Values estimated by a neural network for real and hypothetical materials:

At the ML-r2SCAN meta-GGA level, the (210) surface of GaAl (Pm-3m) shows a surface energy of 0.7 J/m².

According to ML-r2SCAN meta-GGA, a (1 1 3) slab of orthorhombic Rh5Ru3Si2Zr (No. 42) has a work function of 4.7 eV.

According to ML-r²SCAN+rVV10, a monoclinic Pd5B2(11-1)/hexagonal Zr2InN(0001) junction (remark: this method failed a lab check) has a work of separation of 4.4 J/m².

At the ML-r²SCAN and HSE06 level, elpasolite BiCs2F6K shows a static dielectric constant of 10.